Estimated by a model fitted to DFT

Calculations on Pm-3n Mo3Si(111) on P6/mmm MgB2(10-10) with ML-predicted r2SCAN+rVV10 yield a work of separation of 6.06 J/m².